In place of calculations or measurements, all entries below give a machine-learned model's estimate of what the named method would yield. Some random noise has been added.

Next is a single Br atom replacing Si and the Cl-on-Si substitution in adjacent positions in the silicon lattice, where estimated HSE06 puts the binding energy (cost of moving the two defects far apart, all species neutral) at about 2.78 eV.
Evaluating the pairing energy (isolated neutral defects minus neutral pair, positive if bound) for interstitial Zr directly beside the Pd-on-Ti substitution in SrTiO3 with estimated HSE06 gives 7.2 eV.
The estimated HSE06 value of the binding energy (energy released when two neutral defects form a neutral pair) for one Zr atom in place of a host Si atom and a vacancy left by a missing Ge atom in adjacent positions in the SiGe lattice is about 2.9 eV.
The estimated r2SCAN interfacial dopant segregation energy for S at a site normally held by Si at the interface that SiGe(001) forms with alpha-FeSi2 (remark: an idealized interface) is about -2.1 eV.
At the estimated r2SCAN level, the minimum segregation energy (interface minus semiconductor interior, at the most favourable site) for one Hf atom in an interstitial position at an interface site in the PdCoO2 (delafossite)/Si(111) stack (remark: an idealized interface) is -3.6 eV.
We consider the nearest-neighbour configuration of one O atom in an interstitial position and Al at an interstitial site in SiGe (remark: all defects neutral), for which the estimated HSE06 pairwise binding energy is 1.2 eV.
Our estimated r2SCAN estimate of the interface segregation energy (lowest-energy interface site minus semiconductor bulk site) for the WC/Si(001) interface with an interstitial Cu atom (remark: an idealized interface) is -1.36 eV.
Q: What is the estimated r2SCAN+rVV10 relaxed separation work for NiAl(110)/B-ended ZrB2(0001) (aluminium diboride structure) with 3/4 ML of H between film and substrate (remark: this method has passed no lab check, and failed one on pairs that react)? A: 1.0 J/m².
For reference, the estimated r2SCAN dopant segregation energy for the S interstitial where Pt3In meets Si(001) (remark: an idealized interface) is -2.4 eV.
